Calculated results with some random noise added

Calculations on the N-Zn pair (N_O–Zn_i) in zinc oxide ZnO with approximate HSE06 yield an E_bind (positive if bound) for (N_O-Zn_i)²⁺ formed from N_O⁰ + Zn_i²⁺ of 0.56 eV.
Calculations on the In-N pair (In_Hf–N_O) in monoclinic HfO2 (P2_1/c, monoclinic) with approximate HSE06 yield an E_bind (positive if bound) for neutral pair from neutral constituents of 1.32 eV.
Calculations on the Hf-S pair (Hf_Al–S_N) in aluminum nitride AlN with approximate HSE06 yield an E_bind (positive if bound) for (Hf_Al-S_N)⁺ formed from Hf_Al⁰ + S_N⁺ of 0.23 eV.
Calculations on the C-Zr pair (C_O–Zr_Al) in sapphire (Al2O3) with approximate HSE06 (remark: C_O–Zr_Al(+5) may not be converged; the host may rearrange around C_O–Zr_Al(+5); C_O(+4) may not be converged) yield an E_bind (positive if bound) for (C_O-Zr_Al)⁵⁺ formed from C_O⁴⁺ + Zr_Al⁺ of -1.49 eV.
Calculations on migration of the Au_Ti–V_Ti pair in hcp Ti with approximate r2SCAN yield a ΔEm for migration in the (0 0 1) plane of 1.39 eV.
With approximate r2SCAN, we obtain for Cr migration by the interstitial mechanism in SiO2 (P3221) (α-quartz, charge 0, unpaired electrons: 4) an energy barrier for migration along [0 0 1] of 0.5 eV.
Calculations on the Si-O pair (Si_Ga–O_i) in indium gallium zinc oxide InGaZnO4 (P2/m, monoclinic) (ordered alloy) with approximate HSE06 yield an E_bind (positive if bound) for (Si_Ga-O_i)⁺ formed from Si_Ga⁺ + O_i⁰ of 0.45 eV.
With approximate HSE06, we obtain for the C-Nb pair (C_S–Nb_W) in tungstenite (WS2) (P6_3/mmc, hexagonal) an E_bind (positive if bound) for neutral pair from neutral constituents of -0.25 eV.
With approximate HSE06, we obtain for the Sr-Y pair (Sr_Zr–Y_Zr) in monoclinic ZrO2 (P2_1/c, monoclinic) (remark: the host may rearrange around Sr_Zr–Y_Zr(-1)) an E(−/3−) - E_VBM of 1.08 eV.
Calculations on Mg on In's site next to a vacancy of In in zinc-blende InP (F-43m) with approximate HSE06 (remark: Mg_In–v_In can rearrange into a lower defect; v_In can rearrange into a lower defect) yield an E_bind (positive if bound) for (Mg_In-V_In)³⁻ formed from Mg_In⁻ + V_In²⁻ of -0.22 eV.
With approximate HSE06, we obtain for a carbon–silicon divacancy (V_C–V_Si) in 3C-SiC (F-43m, cubic) (remark: v_Si(+1) can rearrange into a lower defect; v_Si can rearrange into a lower defect) an E_bind (positive if bound) for Fermi energy at the valence band edge of 2.04 eV.
Calculations on the Si-vacancy pair (Si_Y–V_O) in cubic Y2O3 (Ia-3, cubic) with approximate HSE06 yield an E_bind (positive if bound) for Fermi level at the host's own trapped hole's level of -0.06 eV.
Calculations on the Nb-vacancy pair (Nb_Ti–V_Ti) in rutile TiO2 (P4_2/mnm, tetragonal) with approximate HSE06 (remark: sensitive to the host's soft mode) yield an E_bind (positive if bound) for (Nb_Ti-V_Ti)³⁻ formed from Nb_Ti⁺ + V_Ti⁴⁻ of 0.42 eV.
With approximate HSE06, we obtain for the C-Ge pair (C_Si–Ge_Si) in beta-Si3N4 (remark: the host may rearrange around C_Si–Ge_Si(-4); some electrons of C_Si–Ge_Si(-4) may be the host's own; C_Si–Ge_Si(-4) may not be converged; C_Si(-4) can rearrange into a lower defect; some electrons of C_Si(-4) may be the host's own; C_Si(-4) may not be converged) an E_bind (positive if bound) for Fermi energy at the conduction band edge of -1.52 eV.
Calculations on an oxygen divacancy (V_O–V_O) in ZrSiO4 (I4_1/amd, tetragonal) with approximate HSE06 yield an E_bind (positive if bound) for (V_O-V_O)⁺ formed from V_O⁰ + V_O⁺ of 1.16 eV.
Calculations on the Cl-S pair (Cl_O–S_O) in beta-Ga2O3 with approximate HSE06 (remark: Cl_O–S_O(+5) may not be converged; S_O(+4) may not be converged; the host may rearrange around S_O(+4)) yield an E_bind (positive if bound) for Fermi level at the host's own trapped hole's level of -0.92 eV.
With approximate HSE06, we obtain for the Hf-F pair (Hf_In–F_i) in bixbyite In2O3 (remark: Hf_In–F_i can rearrange into a lower defect; F_i can rearrange into a lower defect) an E_bind (positive if bound) for (Hf_In-F_i)⁺ formed from Hf_In⁺ + F_i⁰ of 0.63 eV.
Calculations on the Be-Te pair (Be_Ga–Te_As) in gallium arsenide GaAs with approximate HSE06 yield an E_bind (positive if bound) for neutral pair from neutral constituents of 1.69 eV.
Calculations on the Cd-vacancy pair (Cd_Ga–V_Ga) in gallium nitride GaN with approximate HSE06 (remark: Cd_Ga–v_Ga(0) can rearrange into a lower defect; the host may rearrange around Cd_Ga–v_Ga(0); Cd_Ga–v_Ga can rearrange into a lower defect) yield an E_CBM - E(0/2−) of 1.48 eV.
With approximate HSE06, we obtain for La on Hf's site next to P on Si's site in HfSiO4 (I41/amd) an E(+/0) - E_VBM of -0.23 eV.
Calculations on the Re-Se pair (Re_Mo–Se_S) in molybdenite (MoS2) (P6_3/mmc, hexagonal) with approximate HSE06 yield an E(+/0) - E_VBM of 0.77 eV.
With approximate HSE06, we obtain for the Zn-Na pair (Zn_Si–Na_i) in Si (remark: at or just beyond a band edge in HSE06) an E(+/0) - E_VBM of 0.92 eV.
Calculations on the N-vacancy pair (N_O–V_O) in hexagonal La2O3 with approximate HSE06 (remark: a level of N_O–v_O may be missing) yield an E(+/0) - E_VBM of 3.33 eV.
With approximate HSE06, we obtain for As on Ge's site next to F on O's site in rutile GeO2 (P42/mnm) an E_bind (positive if bound) for neutral pair from neutral constituents of 1.05 eV.